Neural-network predictions.

formula	symmetry	case	method	remark	result
Zr3As2	I4/mmm	(001) surface	ML-r2SCAN+rVV10	-	electron work function 4.13 eV
Pd5Hg4Se	#139	-	ML-GGA-PBEsol	-	predicted band gap 0.00 eV
niobium oxyphosphate	#166	(11-26) surface plane	ML-r²SCAN	-	valence band maximum below the vacuum level 8.43 eV
a-Ni–Nb–In (55 at.% Ni, 26 at.% Nb and 19 at.% In)	-	-	ML-r²SCAN	a learned potential made the glass	formation energy per atom (E_form) -0.04 eV/atom
TiSe2/ML Bi2Se3 contact	-	-	ML-r2SCAN+rVV10 with HSE06 band edges	this method failed a lab check	Schottky barrier Φ_n 0.00 eV
non-crystalline TaTiBiOx (Ta:Ti:Bi = 55:32:13)	-	-	ML-r2SCAN+rVV10	a learned potential made the glass	formation energy per atom (E_form) -2.95 eV/atom
non-crystalline BAlSiOx (B:Al:Si = 70:16:14)	-	-	ML-r²SCAN	a learned potential made the glass	zero-frequency dielectric constant 3.89
ScCoNiIn	#25	-	ML-r²SCAN	-	bulk modulus B 115 GPa